Surrogate-model predictions

monoclinic ZrO2 (P21/c), Al on Zr's site next to interstitial vanadium (V, which isn't a vacancy)
functional: ML-predicted hybrid DFT (HSE06)
remark: shallow levels aren't counted
transition level above valence band (+2/+1): 2.72 eV

diamond-cubic Ge (Fd-3m), In on Ge's site next to Zn on Ge's site
functional: ML-HSE06
remark: shallow levels aren't counted
ε(-1/-2) above the valence band maximum: 0.33 eV

HfZrO4 (Pc), La substituting for Hf beside substitutional Hf on the Zr sublattice, an ordered alloy
functional: surrogate HSE06
remark: shallow levels aren't counted
+2/+1 charge-state transition energy above the VBM: 0.47 eV

cubic CaF2, Mo on the Ca sublattice in the first coordination shell of a single Si atom replacing F
functional: ML-estimated HSE06
remark: shallow levels aren't counted
+5/+2 charge-state transition energy above the VBM: 3.33 eV

monoclinic HfO2, one K atom in an interstitial position with a vacancy on the O sublattice as its nearest neighbour
functional: surrogate HSE06
remark: shallow levels aren't counted
transition level above valence band (0/-1): 5.2 eV

zinc-blende CdTe, nearest-neighbor pair of a vacant Cd site and substitutional Ta on the Cd sublattice
functional: ML-estimated HSE06
remark: shallow levels aren't counted
(+1/-1) level measured from the valence band maximum: 0.33 eV

β-Si3N4, first-neighbour pair formed by a single Sr atom replacing Si and Fe substituting for Si
functional: ML-estimated HSE06
remark: shallow levels aren't counted
ε(-3/-4) above the valence band maximum: 4.84 eV

α-Al2O3, 1NN complex of W substituting for Al with the P_O substitutional defect
functional: surrogate HSE06
remark: shallow levels aren't counted
+2/+1 level, VBM-referenced: 3.4 eV